the Nb-Cr compound Nb6Cr7 (R-3m, rhombohedral) was studied in ML-r²SCAN, where its estimated energy band gap equals 0.0 eV.
Paired Mn-on-Y and Y-on-Mn antisites in yttrium manganese oxide (Y5Mn2O12) (C2, monoclinic) (charge: 0) was studied in ML-r²SCAN+U, where its energy required to interchange two atoms on nearby lattice sites equals 2.7 eV.
Within ML-r²SCAN, amorphous Mg50La27Ga23 oxide (remark: a learned potential made the glass) is found to have an E_form of -2.9 eV/atom.
the Sc-Ir compound Sc2Ir (R-3m, rhombohedral) was studied in ML-r²SCAN, where its formation energy per atom equals -0.8 eV/atom.
Within ML-r²SCAN, magnesium tantalum manganese germanide (MgTaMn2Ge2) (P4mm, tetragonal) is found to have a plasma frequency ωp of 2.2 eV.
Within ML-r²SCAN, a (100)-oriented surface of Ca-In-Sn-Au compound Ca4In5Sn10Au4 (C2/m, monoclinic) is found to have a surface energy γ of 0.5 J/m^2.
the InxAl1−xAs (x = 0.25)/InxGa1−xP (x = 0.75) interface on a (001) InP substrate was studied in ML-HSE06 + SOC (remark: this method failed a lab check), where its CBO (In0.75Ga0.25P − In0.25Al0.75As) equals -0.5 eV.
Within ML-r²SCAN+rVV10 with HSE06 band edges, cubic CdS(110) on tetragonal Ga2AsP(100) [zincblende (110)] is found to have a VBO (CdS − Ga2AsP) of -1.3 eV.
Within ML-r²SCAN, PtGa2SiS6 (C2/m) (remark: without LO-TO splitting) is found to have a highest phonon wavenumber at q = 0 (without LO–TO splitting) of 512 cm⁻¹.
Within ML-r²SCAN, largely disordered Zn3Zr on a-Al2O3 (remark: a learned potential made the glass; this method failed a lab check) is found to have an effective work function of the metal on the dielectric of 3.8 eV.
Within ML-r²SCAN, a (010)-oriented surface of lanthanum platinum gallium germanide (La2Pt3GaGe4) (Ibam, orthorhombic) is found to have a surface energy γ of 1.0 J/m^2.
Within ML-r²SCAN+U, nickel tungsten oxide (NiWO4) (P2_1/c, monoclinic) is found to have a hole mass of 2.5 m_e.